{"formula": "face-centered cubic Ru", "case": "isolated Au impurity", "xc": "ML-r²SCAN", "enthalpy of dissolution of the solute from its elemental form [eV]": 1.31}
{"formula": "Na2ZnNiO4", "sg": "#15", "case": "at 300 K", "xc": "ML-r2SCAN+rVV10", "isotope-pure lattice thermal conductivity (LTC) [W/(m·K)]": 10.0}
{"formula": "PtTe2", "sg": "#205", "case": "(100) slab", "xc": "ML-r2SCAN+rVV10", "vacuum work function [eV]": 4.63}
{"formula": "Mg4Nb2O9", "sg": "P-3c1", "case": "interstitial Ag", "xc": "an ML model of the study of a defect (r2SCAN, against HSE06's band edges, with one trapped carrier's self-interaction removed)", "remark": "further charges may be stable", "ΔH_f of the defect at E_F = E_VBM + E_g/2 in its most favorable growth limit [eV]": 3.70}
{"formula": "P4/mmm BaNb4O6(001) on Fm-3m NbN(100)", "xc": "ML-r2SCAN+rVV10", "remark": "this method failed a lab check", "W_sep [J m-2]": 1.84}
{"formula": "MgPd8P2", "sg": "#12", "case": "neutral P vacancy, P-rich", "xc": "ML-r²SCAN", "E_f [eV]": 2.75}
{"formula": "TaCrNi", "sg": "#38", "case": "(102) slab", "xc": "ML-r²SCAN", "ΔE_F* (r2SCAN) [eV]": -2.31}
{"formula": "Zr2Ti3Ge4Ru9", "sg": "C2/m", "xc": "ML-r²SCAN", "formation energy per atom [eV/atom]": -0.69}
{"formula": "Td-WTe2/monolayer ZrS3 junction", "xc": "ML-r2SCAN+rVV10 with HSE06 band edges", "remark": "this method failed a lab check", "electron injection barrier [eV]": 0.20}
{"formula": "Ti6VO12", "sg": "P-1", "xc": "ML-HSE06, on the structure from r2SCAN+U", "ion-clamped dielectric constant from the HSE06 hybrid functional": 6.33}
{"formula": "Sb", "sg": "#166", "case": "isolated V impurity", "xc": "ML-r2SCAN+rVV10", "enthalpy of dissolution of the solute from its elemental form [eV]": 1.04}
{"formula": "HgSnCl4", "sg": "#4", "xc": "ML-HSE06", "predicted band gap [eV]": 3.35}
{"formula": "Dy0.7Ba0.3O0.82N0.35 on GaN", "xc": "ML-r2SCAN with hybrid band edges", "remark": "a learned potential made the glass; this method failed a lab check; 4f levels left out", "conduction band step from the semiconductor to the insulator [eV]": 0.58}
{"formula": "Ba3Y2Ge3", "sg": "#62", "case": "(001) slab", "xc": "ML-r²SCAN", "specific surface energy [J m-2]": 0.58}
{"formula": "a-Ge–Si–Te (40 at.% Ge, 15 at.% Si and 45 at.% Te)", "xc": "ML-r2SCAN+D3", "remark": "a learned potential made the glass", "predicted band gap E_g excluding band-tail states [eV]": 1.06}
{"formula": "Cs2NaGdCl6 double perovskite", "xc": "ML-r2SCAN+rVV10", "hole eff. mass [m0]": 2.63}